| Formula | Symmetry | Functional | ε″ (interband, 2 eV) |
|---|---|---|---|
| Au2GaTe4 | #121 | ML-r²SCAN+rVV10 | 5.85 |
| BeAl3Cu4Pt12 | #87 | ML-r2SCAN | 22.3 |
| CaLaMgGe | #216 | ML-r2SCAN | 21.2 |
| YCuAl2 | #63 | ML-r2SCAN | 21.0 |